Estimated by a model fitted to DFT

Formula  Method  Remark  Work of separation [J/m²]
Pm-3m LiTl(100)/Fm-3m NdTe(100)  surrogate r2SCAN+rVV10  -  0.9
P21/c LaTaO4(001)/P4/nmm CaHCl(001)  surrogate r2SCAN+rVV10  -  0.4
Fm-3m Cu(100)/P63/mmc Cr2AlC(10-10)  surrogate r2SCAN+rVV10  -  2.4
Pb(001)–LaScO3(100) (orthorhombic perovskite type) interface  surrogate r2SCAN+rVV10  this method failed a lab check: a work of adhesion's change between two substrates  0.6
P63/mmc CuS(0001)/P-3m1 Tm2O2S(0001)  surrogate r2SCAN+rVV10  this method failed a lab check: work of separation  1.5
P63/mmc K3As(0001)/P-3m1 MgBr2(0001)  surrogate r2SCAN+rVV10  -  0.2
R-3m Sb(0001)/P42/mnm IrO2(110)  surrogate r2SCAN+rVV10  -  1.2
P6/mmm ThNi2(10-11)/Fm-3m Al(111)  surrogate r2SCAN+rVV10  -  2.8